## Cd3SeS2 [Cc, no. 9]
ML-r²SCAN results
shear modulus: 17 GPa

## MgIn2SnAs4 [I-42m], Ni on Mg's site
ML-r2SCAN+rVV10 with HSE06 band edges results
remark: further charges may be stable
(0/-) thermodynamic transition level above the valence band edge: 0.8 eV

## Cr6Se2S7 [Pca21, no. 29], neutral sulfur vacancy, μ_S at the S-rich limit
ML-r2SCAN+rVV10 results
formation enthalpy: 2.9 eV

## bilayer CrSbS4
ML-r2SCAN+rVV10 results
remark: this method failed a lab check
interlayer separation energy: 0.27 J m⁻²

## In3SCl7 [P3m1, no. 156], (11-20) surface plane
ML-r2SCAN+rVV10 results
γ_surf: 0.3 J m⁻²

## V2Fe3Cu8Pt3 [C2], Pt and V on each other's sites, charge: 0
ML-r²SCAN results
close anti-site pair energy: 0.1 eV

## Sc2AgAu [P4/mmm]
ML-r²SCAN results
estimated VBM–CBM gap: 0.0 eV

## amorphous 68.1TeO2-22.3ZrO2-6.4Ta2O5-3.2SiO2 (mol%)
ML-r2SCAN+rVV10 results
remark: a learned potential made the glass
mass density: 5.6 g/cm^3

## Y2Te4O11 [C2/c, no. 15]
ML-r²SCAN results
remark: without LO-TO splitting
highest-frequency Γ mode without LO–TO splitting: 794 cm-1

## YNbO4 [C2/c], Ba on Y's site, in the growth that favours it most
ML-r2SCAN with HSE06 band edges results
remark: further charges may be stable
formation energy for EF in the middle of the band gap: 1.6 eV

## Rb3BeCl5 [I4/mcm, no. 140]
ML-r2SCAN+rVV10 results
estimated VBM–CBM gap: 5.9 eV

## YCe2GaO [P4/mmm]
ML-r²SCAN results
estimated VBM–CBM gap: 0.0 eV

## Sc5Sn5PPtSe8 [Cmcm, no. 63]
ML-HSE06 results
estimated VBM–CBM gap: 0.0 eV

## ScSiSe3 [R-3], As on Se's site
ML-HSE06 results
remark: further charges may be stable
(0/-) thermodynamic transition level above the valence band edge: 1.1 eV

## junction between BaTiO3 and PbZrO3, strained to BaZrO3 (001)
an ML model of a dielectric-dependent hybrid with spin–orbit coupling results
remark: this method failed a lab check
band offset VBM(first layer) − VBM(second layer): -0.3 eV

## Rb5Na5MgMnO6 [P1, no. 1]
ML-r²SCAN results
shear modulus: 9 GPa